Rough figures, taken from calculations and perturbed at random

- baddeleyite-type HfO₂, Sr_Hf–Fᵢ center: approximate HSE06 (remark: Sr_Hf–F_i(0) can rearrange into a lower defect; the host may rearrange around Sr_Hf–F_i(0); Sr_Hf–F_i can rearrange into a lower defect; the host may rearrange around Sr_Hf(0); the host may rearrange around F_i(0); F_i can rearrange into a lower defect) binding energy of the complex (energy cost of separating the pair) for neutral pair from neutral constituents 1.95 eV